Machine-learning estimates, not calculations

At the ML-estimated r2SCAN+rVV10 level, P63/mmc Co(10-10) on P63/mmc NbSe2(0001) shows a work of separation W_sep of 1.47 J/m².